Ag₄S₄Si in I-42m | ML-r²SCAN | average electron effective mass: 0.23 m₀
CuKMgO₆ in Imma | ML-r²SCAN | average electron effective mass: 2.6 m₀
Cs₃H₁₅K₂Ni₅ in P1 | ML-r²SCAN | average electron effective mass: 2.2 m₀
RbOsH2Br8 in P4/mnc | ML-HSE06 with spin-orbit coupling where it matters, over all directions | average electron effective mass: 4 m₀
As₂FeO₁₀V₂ in P2₁/c | ML-r²SCAN+U | average electron effective mass: 8 m₀
Sn3O4F4 in P-4m2 | ML-r²SCAN+rVV10 | average electron effective mass: 0.4 m₀
Br₂GeIRb in Cm | ML-r²SCAN+rVV10 | average electron effective mass: 0.21 m₀
O₈PSc₂V in P2₁2₁2 | ML-r²SCAN | average electron effective mass: 5 m₀
Bi₂CsEu₂Fr in P4mm | ML-r²SCAN+rVV10 | average electron effective mass: 0.4 m₀
ScOF in Pnma | ML-r²SCAN+rVV10 | average electron effective mass: 3 m₀
F₃H₃LuN in Pbca | ML-r²SCAN+rVV10 | average electron effective mass: 0.6 m₀
TlCeIn2Cl6 in R3 | ML-r²SCAN+U+rVV10 | average electron effective mass: 36 m₀
Al₅NbO₁₂Pd₂ in P-1 | ML-HSE06 with spin-orbit coupling where it matters, over all directions | average electron effective mass: 1.9 m₀
Ge₂O₃SeSn₂ in Pm | ML-r²SCAN, over all directions | average electron effective mass: 0.4 m₀
CaSb2F12 in C2/m | ML-r²SCAN+rVV10 | average electron effective mass: 0.9 m₀
As₂CdK₆Se in R-3m | ML-r²SCAN+rVV10 | average electron effective mass: 0.3 m₀
AlAu₂GaS₂Se₂ in C2/m | ML-r²SCAN | average electron effective mass: 0.3 m₀
Al₅As₄Cs₂GdH₂O₂₁ in P2₁/c | ML-r²SCAN | average electron effective mass: 0.5 m₀
In₄Se₃Te in R3m | ML-r²SCAN+rVV10 | average electron effective mass: 0.14 m₀
Ba3CaF8 in I4/mmm | ML-r²SCAN | average electron effective mass: 0.6 m₀
HgSe₅Zn₄ in R3c | ML-r²SCAN | average electron effective mass: 0.10 m₀
Na2LiYBr6 in R3 | ML-r²SCAN+rVV10 | average electron effective mass: 6 m₀
Br₇Cl₉MnV₆ in Pbcm | ML-r²SCAN+U+rVV10 | average electron effective mass: 14 m₀
Na₄PbSe₆Si₂ in C2 | ML-r²SCAN+rVV10 | average electron effective mass: 0.6 m₀
Br₆Cl₂Mn₃Na₂ in Pmn2₁ | ML-r²SCAN+U+rVV10 | average electron effective mass: 3 m₀
Al₂F₇Tl in Cmmm | ML-r²SCAN | average electron effective mass: 1.0 m₀
Cs3Sr(PO4)2 in C2/m | ML-r²SCAN | average electron effective mass: 5 m₀
B₃InO₉Sr₃ in R-3 | ML-r²SCAN | average electron effective mass: 0.6 m₀
ClCrO₄Sr₂ in Pbcm | ML-r²SCAN+U | average electron effective mass: 5 m₀
AlLa₂N₅W in Imm2 | ML-r²SCAN | average electron effective mass: 0.8 m₀
CuHf4(PO4)6 in P4/mmm | ML-r²SCAN | average electron effective mass: 15 m₀
Hg₄KLa₂NaS₄Te₄ in I222 | ML-r²SCAN+rVV10 | average electron effective mass: 0.3 m₀